ML-r2SCAN predicts that intermetallic Sc3Pd5Rh (I4mm, #107) has a shear modulus G of 49 GPa. ML-r2SCAN gives intermetallic Y3Zr4Sn13 (Pm-3n, #223) a shear modulus G of 37.0 GPa. ML-r2SCAN gives intermetallic Co3Ni5Pd10Rh2 (P1, #1) a shear modulus G of 70 GPa. ML-r2SCAN predicts that ordered Sr0.25Ca0.75Li6Cd3HgSi2 (C2/m, #12) has a shear modulus G of 30.2 GPa.